Machine-learning estimates, not calculations

estimated HSE06 predicts that Sb occupying one Zr site and an empty Zr lattice site on neighbouring sites in monoclinic ZrO2 has a neutral complex dissociation energy of 2.4 eV.
surrogate HSE06 predicts that the nearest-neighbour configuration of substitutional Si on the O site and Ti on the Ga sublattice in β-Ga2O3 has an equilibrium binding energy at the host's own trapped hole's level of -1.19 eV.
ML-predicted r2SCAN gives Ga(i) carrying total charge +1 in ZnSe (space group F-43m) (zinc-blende) a rate-limiting migration barrier of 0.92 eV.
ML-HSE06 predicts that the La_Zn-Sc_Zn complex in zinc-blende ZnS (remark: shallow levels aren't counted) has a E(+1/0) − E_VBM of 2.76 eV.
estimated HSE06 gives In on Si's site next to Zn on Si's site in silicon a pair binding energy at total charge +1 of 1.47 eV.
ML-estimated HSE06 gives indium on the lanthanum site next to a Cu_i interstitial in hexagonal La2O3 a reaction energy gain for In_La(0) + Cu_i(-1) → In_La–Cu_i(-1) of 0.77 eV.
ML-predicted HSE06 predicts that substitutional Mg on the Cd sublattice next to a Cr_i interstitial in cubic CdTe has a binding energy (positive if they attract) (Fermi level at the valence band's top) of 0.13 eV.
ML-r2SCAN predicts that interstitially diffusing Ti carrying total charge +3 in wurtzite BeO has a kinetic barrier to long-range diffusion of 1.92 eV.
estimated r2SCAN gives Ir-site In with an adjacent Ir vacancy in Ir (space group Fm-3m) (fcc) a migration barrier of 2.63 eV.
ML-HSE06 predicts that the N vacancy immediately neighbouring the W-on-Al substitution in wurtzite AlN (space group P63mc) (remark: shallow levels aren't counted) has a +2/+1 level, VBM-referenced of 2.72 eV.
estimated r2SCAN predicts that Ca migration by the vacancy mechanism in BN (space group F-43m) (zinc-blende, on B's site, paired with a vacancy of B, charge -4) has a migration barrier of 3.44 eV.
estimated r2SCAN predicts that Sr hopping via vacancies in Ni (space group Fm-3m) (fcc, on Ni's site, paired with a vacancy of Ni) has a rate-limiting migration barrier of 1.79 eV.